Surrogate-model predictions

Formula; Space group; Case; Theory; Remark; Result
HfZrO4; Pc; Be on Hf's site next to Si on Hf's site, an ordered alloy; surrogate HSE06 hybrid DFT; -; binding energy of the complex (energy released on pairing) for Be_Hf²⁻ + Si_Hf²⁻ ⇌ (Be_Hf-Si_Hf)⁴⁻ 0.13 eV
zincblende boron nitride; F4̄3m, no. 216; bromine hopping between interstitial positions, q = +1; ML-r2SCAN meta-GGA; -; migration barrier 1.64 eV
2H-MoS2; P63/mmc; Ta on Mo's site next to interstitial Li; estimated HSE06 hybrid DFT; -; binding energy of the complex (energy released on pairing) for Ta_Mo⁻ + Liᵢ⁺ ⇌ (Ta_Mo-Liᵢ)⁰ 0.37 eV
magnesium monoxide; -; diffusion of magnesium-site titanium via magnesium vacancies, q = -1; surrogate HSE06 hybrid DFT; -; migration barrier 2.65 eV
elemental silicon; -; silver–carbon complex (Ag_Si–C_Si); estimated HSE06 hybrid DFT; -; binding energy of the complex (energy released on pairing) for Fermi level at the conduction band minimum 0.89 eV
cuprite red copper oxide; Pn3̄m, no. 224; zirconium hopping between interstitial positions, q = +4; ML-estimated HSE06 hybrid DFT; -; migration barrier 1.02 eV
gallium monoarsenide; -; germanium–oxygen complex (Ge_Ga–O_As); ML-HSE06 hybrid DFT; -; binding energy of the complex (energy released on pairing) for Ge_Ga⁺ + O_As⁻ ⇌ (Ge_Ga-O_As)⁰ 1 eV
sinoite (disilicon dinitride oxide); -; silver–vacancy complex (Ag_Si–V_Si); estimated HSE06 hybrid DFT; -; binding energy of the complex (energy released on pairing) for Ag_Si³⁻ + V_Si³⁻ ⇌ (Ag_Si-V_Si)⁶⁻ -2.04 eV
3C-carborundum; F4̄3m, no. 216; diffusion of silicon-site cobalt via silicon vacancies, q = +1; ML-estimated r2SCAN meta-GGA; -; migration barrier 5.49 eV
zinc-blende GaSb; F-43m; vacancy of Ga next to interstitial C; estimated HSE06 hybrid DFT; -; binding energy of the complex (energy released on pairing) for V_Ga⁻ + Cᵢ⁰ ⇌ (V_Ga-Cᵢ)⁻ 1.83 eV
alpha-aluminum(III) oxide; -; scandium–lithium complex (Sc_Al–Liᵢ); estimated HSE06 hybrid DFT; shallow levels aren't counted; ε(+/-) − Ev 6.98 eV
zincblende boron monoarsenide; F4̄3m, no. 216; yttrium hopping between interstitial positions, q = +1; estimated HSE06 hybrid DFT; -; migration barrier 2.04 eV
beta-trisilicon tetranitride; -; titanium–sodium complex (Ti_Si–Naᵢ); estimated HSE06 hybrid DFT; -; binding energy of the complex (energy released on pairing) for Ti_Si⁻ + Naᵢ⁰ ⇌ (Ti_Si-Naᵢ)⁻ 1.6 eV
rhombohedral lanthanum aluminium oxide; -; tin–vacancy complex (Sn_La–V_La); surrogate HSE06 hybrid DFT; -; binding energy of the complex (energy released on pairing) for Sn_La⁺ + V_La⁰ ⇌ (Sn_La-V_La)⁺ 0.48 eV
indium gallium zinc oxide; P2/m, no. 10; manganese–phosphorus complex (Mn_Ga–P_Ga), an ordered alloy; surrogate HSE06 hybrid DFT; -; binding energy of the complex (energy released on pairing) for Mn_Ga⁺ + P_Ga²⁺ ⇌ (Mn_Ga-P_Ga)³⁺ -0.43 eV
C; Fd-3m; Al migration by the vacancy mechanism, diamond-cubic, on C's site, paired with a vacancy of C, charge 0; ML-estimated HSE06 hybrid DFT; -; migration barrier 8.45 eV
monoclinic hafnium(IV) oxide; -; carbon–copper complex (C_Hf–Cuᵢ); estimated HSE06 hybrid DFT; -; binding energy of the complex (energy released on pairing) for C_Hf⁰ + Cuᵢ²⁺ ⇌ (C_Hf-Cuᵢ)²⁺ 1.66 eV
bixbyite diindium trioxide; -; chlorine–lithium complex (Cl_O–Li_In); estimated HSE06 hybrid DFT; shallow levels aren't counted; ε(+/0) − Ev 0.73 eV
zinc-blende ZnS; F-43m; Cl on S's site next to Ta on Zn's site; ML-estimated HSE06 hybrid DFT; shallow levels aren't counted; ε(+/0) − Ev 2.45 eV
beta-Ga2O3; C2/m; Ca on Ga's site next to a vacancy of O; ML-predicted HSE06 hybrid DFT; shallow levels aren't counted; ε(+/-) − Ev 3.27 eV
zinc-blende ZnSe; F-43m; interstitial K next to interstitial Ni; estimated HSE06 hybrid DFT; shallow levels aren't counted; Ec − ε(3+/2+) 2.3 eV
gallium mononitride; -; selenium–cobalt complex (Se_N–Coᵢ); ML-estimated HSE06 hybrid DFT; shallow levels aren't counted; ε(2+/0) − Ev 3.19 eV
La2O3; P-3m1; Cd migration by the interstitial mechanism, hexagonal, charge 0; ML-predicted r2SCAN meta-GGA; -; migration barrier 0.78 eV
quartz (silicon(IV) oxide); P3₂21, no. 154; carbon–zinc complex (C_Si–Zn_Si); ML-predicted HSE06 hybrid DFT; -; binding energy of the complex (energy released on pairing) for Fermi level at the valence band maximum 0.78 eV
aluminium nitride; -; iron–sodium complex (Fe_Al–Naᵢ); ML-estimated HSE06 hybrid DFT; shallow levels aren't counted; Ec − ε(+/0) 3.07 eV
monoclinic ZrO2; P21/c; W on Zr's site next to interstitial Co; ML-predicted HSE06 hybrid DFT; shallow levels aren't counted; ε(3+/2+) − Ev 2.71 eV
fluorite CeO2; -; Ag on Ce's site next to In on Ce's site; surrogate HSE06 hybrid DFT; -; binding energy of the complex (energy released on pairing) for Ag_Ce⁻ + In_Ce⁻ ⇌ (Ag_Ce-In_Ce)²⁻ 0.49 eV
zircon-type ZrSiO₄; I4₁/amd, no. 141; diffusion of oxygen-site selenium via oxygen vacancies, q = 0; ML-predicted HSE06 hybrid DFT; -; migration barrier 4.26 eV
cubic yttrium sesquioxide; Ia3̄, no. 206; arsenic–gallium complex (As_O–Ga_O); ML-estimated HSE06 hybrid DFT; -; binding energy of the complex (energy released on pairing) for neutral pair from neutral constituents 2.32 eV
fluorite-type calcium difluoride; Fm3̄m, no. 225; antimony hopping between interstitial positions, q = -1; surrogate r2SCAN meta-GGA; -; migration barrier 0.71 eV
rutile germanium(IV) oxide; P4₂/mnm, no. 136; diffusion of germanium-site manganese via germanium vacancies, q = -1; surrogate r2SCAN meta-GGA; -; migration barrier 3.12 eV
tetragonal tin(II) oxide; P4/nmm, no. 129; molybdenum hopping between interstitial positions, q = +2; ML-predicted r2SCAN meta-GGA; -; migration barrier 0.99 eV